Machine-learning estimates for materials that may not exist:

Ta₂Si (101) [I4/mcm] grown on P₂O₅ (100) [Pnma] was studied in ML-r2SCAN+rVV10 (remark: this method failed a lab check), where its work of interfacial separation equals 0.53 J m⁻².
monoclinic ZnCu₂Br₆ in C2/m was studied in ML-r2SCAN+rVV10, where its hole effective mass mh* equals 2.65 mₑ.
Within ML-r2SCAN+rVV10 with HSE06 band edges, a copper-on-phosphorus antisite in monoclinic CuPO₄ in C2/m (remark: further charges may be stable) is found to have an acceptor ionization energy (0/-) of 1.09 eV.
Within ML-r2SCAN+rVV10, the (011) surface of LiCdSeI in Pmma is found to have a surface energy σ of 0.30 J m⁻².
Within ML-r2SCAN+rVV10 with HSE06 band edges, P42/mcm AgTaF6(001) on Pm-3m SrTiO3(100) is found to have an Ev(AgTaF₆) - Ev(SrTiO₃) of -1.40 eV.
Within ML-r2SCAN+rVV10, bilayer TaF4 (remark: this method failed a lab check) is found to have an interlayer separation energy of 0.444 J m⁻².
HfPo2O6 in P42/mnm was studied in ML-r2SCAN meta-GGA, where its hole effective mass mh* equals 0.94 mₑ.
Within an ML model of a dielectric-dependent hybrid with spin–orbit coupling, β-Al1.5Ga0.5O3/β-Al1.25Ga0.75O3 on β-AlIn0.25Ga0.75O3(001) (remark: this method failed a lab check) is found to have an Ev(β-Al₁.₅Ga₀.₅O₃) - Ev(β-Al₁.₂₅Ga₀.₇₅O₃) of -0.09 eV.
monoclinic VMn₇Y₇Sr₁₀O₃₃ in Pm was studied in ML-HSE06 hybrid DFT, where its clamped-ion dielectric permittivity ε(∞) equals 4.62.
Within ML-r2SCAN with HSE06's shift, amorphous Zn59Y18W16Zr7 oxide (remark: a learned potential made the glass; this method failed a lab check) is found to have an estimated optical gap E_opt from Tauc extrapolation of 3.90 eV.
The fluorine self-interstitial in rhombohedral Sr₃BaSe₄F₂₄ in R-3m (in the growth that favours it most) was studied in ML-r2SCAN with HSE06 band edges (remark: further charges may be stable), where its energy of defect formation with the Fermi level at the gap centre equals 0.26 eV.
melt-quenched amorphous Sn₁₉.₂Al₁₁.₉In₅.₁O₆₃.₈ was studied in ML-r2SCAN+rVV10 (remark: a learned potential made the glass), where its density ρ equals 5.78 g/cm3.
amorphous Hf57B34Al9 oxide was studied in ML-r2SCAN with HSE06's shift (remark: a learned potential made the glass; this method failed a lab check), where its estimated optical gap E_opt from Tauc extrapolation equals 5.79 eV.
tetragonal AlSmSrO₄ in I4mm was studied in ML-HSE06 hybrid DFT (remark: 4f levels left out), where its estimated energy gap equals 4.84 eV.
monoclinic Mg₂LaO₄ in C2/c was studied in ML-r2SCAN+U, where its bulk modulus K equals 116 GPa.
melt-quenched amorphous In₂₀Al₁₄.₄Ga₅.₆O₆₀ was studied in ML-r2SCAN+rVV10 (remark: a learned potential made the glass), where its tensile modulus equals 118 GPa.
monoclinic ScGe₃Zn₉ in C2/m was studied in ML-r2SCAN meta-GGA, where its ωp equals 4.92 eV.
Within an ML model of a dielectric-dependent hybrid with spin–orbit coupling, the β-AlInₓGa₁₋ₓO₃ (x = 0.5)–β-Al₀.₅In₀.₂₅Ga₁.₂₅O₃ heterointerface (substrate: β-AlIn₀.₅Ga₀.₅O₃(−201)) (remark: this method failed a lab check) is found to have an Ev(β-AlIn₀.₅Ga₀.₅O₃) - Ev(β-Al₀.₅In₀.₂₅Ga₁.₂₅O₃) of 0.02 eV.
The (110) surface of Be3Si in Fm-3m was studied in an ML model of the study of adsorption in HSE06 (starting from r2SCAN+rVV10's structures), where its E_ads(O) from HSE06 equals -1.61 eV.
monoclinic Ni₃CoGe₄ in P2₁/m was studied in ML-r2SCAN meta-GGA, where its estimated energy gap equals 0.00 eV.
trigonal MnHgTeO₆ (10-12) in P-31c (from the bulk band edges) was studied in ML-r2SCAN meta-GGA, where its ionization energy equals 7.52 eV.
triclinic C₁₁H₁₀N₂O₆ in P-1 was studied in ML-r2SCAN+rVV10, where its conduction-band effective mass equals 7.6 mₑ.
Within ML-r2SCAN meta-GGA, monoclinic Nb₄MgSr₂₃O₃₂ in Cm is found to have a static dielectric constant κ of 18.4.
the interface between crystalline Ta₃Nb and a-HfO₂, with 2 O/nm² at the interface was studied in ML-r2SCAN meta-GGA (remark: a learned potential made the glass; this method failed a lab check), where its Φm,eff equals 3.79 eV.
Within ML-r2SCAN+rVV10, the Pt₂Si (100)/In (101) interface (remark: this method failed a lab check) is found to have a work of separation (WoS) of 2.18 J m⁻².
Within ML-r2SCAN+rVV10, tetragonal CuCaAsH in P4/nmm is found to have an estimated energy gap of 0.00 eV.
Within ML-r2SCAN+rVV10, KLi2Sb in Pmmn is found to have a rigidity modulus of 13.0 GPa.
monoclinic MgAgBr₃ (11-2) in C2/m was studied in ML-r2SCAN+D4, where its surface energy σ equals 0.20 J m⁻².
the Ge–ZnSe₁₋ₓTeₓ (x = 0.1875) heterointerface (substrate: Zn₀.₈₇₅Cd₀.₁₂₅Se(001)) was studied in ML-HSE06 with spin–orbit coupling (remark: this method failed a lab check), where its Ec(ZnSe₀.₈₁₂₅Te₀.₁₈₇₅) - Ec(Ge) equals 0.21 eV.
monoclinic Pd₈Ge₂Sb in C2/m was studied in ML-r2SCAN meta-GGA, where its formation energy per atom equals -0.43 eV per atom.
Within ML-r2SCAN+rVV10 with HSE06 band edges, the ZrS₂ monolayer/VTe₂ interface (remark: this method failed a lab check) is found to have a barrier height ΦBn of 0.27 eV.
Within ML-r2SCAN meta-GGA, rhombohedral Mn₃MgNiO₈ (01-12) in R-3m is found to have a surface energy σ of 1.13 J m⁻².